ML estimates for real and hypothetical materials (not simulated directly)

With ML-r2SCAN with HSE06 band edges, we obtain for the Y₃Au₂/6H-SiC (0001) interface (remark: this method failed a lab check) an electron barrier of 0.95 eV.
Calculations on the TiB₂/Si (110) interface, with interfacial W with ML-r2SCAN with HSE06 band edges (remark: this method failed a lab check) yield an electron barrier of 0.45 eV.
With ML-r2SCAN with HSE06 band edges, we obtain for the Ti₂Ga/β-Ga₂O₃ (001) interface (remark: this method failed a lab check) an electron barrier of -0.02 eV.
Calculations on the Ti₃AlC₂/H-terminated diamond (100) interface with ML-r2SCAN with HSE06 band edges (remark: this method failed a lab check) yield an electron barrier of 4.91 eV.